Ag1 P2 Se6 V1(100) slab (space group #13), from the bulk band edges / ML-r2SCAN+rVV10 / ionization energy: 5.44 eV
PtTe2/MoS2 monolayer contact / ML-r2SCAN+rVV10 with HSE06 band edges (remark: this method failed a lab check) / n-type Schottky barrier height: 0.35 eV